Properties predicted by machine learning for materials that may not exist (not calculations):

When LiAl5Sb5I (space group R3m) is calculated with ML-DFT-HSE06, the estimated band gap is 1.7 eV.